These calculated values have been blurred a little, so none is exact

1. α-quartz silica in P3221, C-on-O substitution complexed with a S-on-O substitution: approximate DFT-HSE06 (remark: C_O–S_O(-1) has rearranged away from the named sites) acceptor ionization energy (0/-1) 4.62 eV
2. wurtzite aluminum nitride, interstitial O diffusion, net charge 0: approximate DFT-r2SCAN barrier to long-range migration in three dimensions 1.84 eV
3. zinc-blende gallium phosphide, diffusion of the In_Ga-v_Ga complex, triply negative: approximate DFT-HSE06 (remark: The r2SCAN search in 216 sites also met a path whose top is at only about 2.1 eV) barrier to long-range migration in three dimensions 2.17 eV
4. rutile germanium dioxide, interstitial Sb diffusion, net charge +5: approximate DFT-r2SCAN migration energy along [0 1 0] 2.61 eV
5. hafnium silicate (HfSiO4) in I41/amd, La-on-Hf substitution complexed with a N-on-O substitution: approximate DFT-HSE06 (remark: La_Hf–N_O(+1) has rearranged away from the named sites; the host may rearrange around La_Hf–N_O(+1)) binding energy Eb for La_Hf′ + N_O^•• -> (La_Hf-N_O)^• (positive means attraction) 0.69 eV
6. rutile tin dioxide, Al-on-Sn substitution complexed with an In-on-Sn substitution: approximate DFT-HSE06 (remark: Al_Sn–In_Sn(+2) can rearrange into a lower defect; the host may rearrange around Al_Sn–In_Sn(+2)) binding energy Eb for Al_Sn^• + In_Sn^• -> (Al_Sn-In_Sn)^•• (positive means attraction) 1.14 eV
7. monoclinic zirconia, Cl-on-O substitution complexed with a Si-on-Zr substitution: approximate DFT-HSE06 (remark: the host may rearrange around Cl_O–Si_Zr(+3)) ε(+3/+1) − Ev 0.32 eV
8. baddeleyite-type hafnium oxide, Sc-on-Hf substitution complexed with the F interstitial: approximate DFT-HSE06 (remark: Sc_Hf–F_i(0) can rearrange into a lower defect; the host may rearrange around Sc_Hf–F_i(0); Sc_Hf–F_i can rearrange into a lower defect; the host may rearrange around Sc_Hf(+1); F_i(+1) can rearrange into a lower defect; F_i can rearrange into a lower defect) binding energy Eb for Fermi level at the host's own trapped hole's level (positive means attraction) 0.22 eV
9. B1 magnesium oxide, H interstitial complexed with the H interstitial: approximate DFT-HSE06 binding energy Eb for H_i′ + H_i′ -> (H_i-H_i)′′ (positive means attraction) -0.24 eV
10. 3C-SiC in F-43m, vacancy of Si next to interstitial H: approximate DFT-HSE06 (remark: v_Si–H_i can rearrange into a lower defect; v_Si can rearrange into a lower defect) binding energy Eb for neutral defects (positive means attraction) 4.86 eV
11. alpha-Al2O3 in R-3c, Ca on Al's site next to interstitial Cu: approximate DFT-HSE06 binding energy Eb for neutral defects (positive means attraction) 8.04 eV
12. hexagonal La2O3 in P-3m1, Zr on La's site next to a vacancy of La: approximate DFT-HSE06 (remark: the host may rearrange around Zr_La–v_La(-4); Zr_La–v_La(-4) may not be converged) ε(-3/-4) − Ev 4.96 eV